Estimates, from a fitted model

The material of interest, Ba2LuBiO6 [R-3], has an ML-estimated lattice constant c of 14.0 ångströms.